None of the values below was calculated or measured; each is a machine-learned estimate of what the named method would yield. Some random noise has been added.

Estimated pair dissociation energy (energy needed to split the neutral pair into isolated neutral defects) for a complex of Si substituting for Al and P at a site normally held by O at nearest-neighbour separation in α-Al2O3 (ML-HSE06): 5.63 eV.
When the P-on-Si substitution at the plane of contact between Mo3Si and Si(111) (remark: an idealized interface) is treated with ML-r2SCAN, the bulk-to-interface transfer energy (dopant energy at the best interface site minus that in the semiconductor) is -0.5 eV.
Note on CuZn(110) on molybdenum disilicide-type WSi2(001) with 11.4 atoms of Cr per square nanometre where the two meet (remark: not checked against measurements): work of separation (relaxed, with the impurity staying on whichever surface gives the lower energy) with ML-r2SCAN is 3.0 J/m2.
For reference, the ML-HSE06 binding energy (neutral pair relative to its separate neutral parts, positive if bound) for substitutional Se on the N site immediately neighbouring substitutional Pt on the Al site in wurtzite AlN is 2.2 eV.
